Surrogate-model predictions

ML-estimated r²SCAN+rVV10 predicts that an orthorhombic PtGe(001)/fcc Pd(110) stack has a W_sep of 3.75 J/m².

ML-estimated r²SCAN+rVV10 predicts that the Nb(110)/CeO2(110) interface (remark: this method failed a lab check: a work of adhesion's change between two substrates) has a W_sep of 2.81 J/m².

ML-estimated r²SCAN+rVV10 predicts that a bcc Ta(110)/pyrite-type CuS2(110) stack has a W_sep of 4.31 J/m².

ML-estimated r²SCAN+rVV10 predicts that an A15 Nb3Au(100)/kesterite Cu2ZnSnS4(100) stack (remark: this method failed a lab check: work of separation) has a W_sep of 3.07 J/m².

ML-estimated r²SCAN+rVV10 predicts that a cubic LaPd3(111)/monoclinic ZrTe3(001) stack has a W_sep of 1.35 J/m².

ML-estimated r²SCAN+rVV10 predicts that a cubic NiMnSb(111)/hexagonal Ru7B3(0001) stack has a W_sep of 4.43 J/m².

ML-estimated r²SCAN+rVV10 gives P-3m1 Ni2In3(01-11) on R-3 Ba2BiSbO6(01-12) (remark: this method failed a lab check: work of separation) a W_sep of 0.72 J/m².

ML-estimated r²SCAN+rVV10 predicts that a monoclinic SrNb2O6(010)/orthorhombic LaFeO3(100) stack has a W_sep of 1.8 J/m².

ML-estimated r²SCAN+rVV10 gives a bcc Cr(100)/rhombohedral RbSmSe2(10-11) stack (remark: this method failed a lab check: work of separation) a W_sep of 0.84 J/m².

ML-estimated r²SCAN+rVV10 predicts that Pm-3m SmRh(100) on R-3m NaRhO2(10-14) (remark: this method failed a lab check: work of separation) has a W_sep of 2.98 J/m².

ML-estimated r²SCAN+rVV10 gives an orthorhombic IrSi(011)/tetragonal MoSi2(101) stack a W_sep of 3.04 J/m².

ML-estimated r²SCAN+rVV10 predicts that a cubic PtSn2(110)/Td-WTe2(001) stack has a W_sep of 0.38 J/m².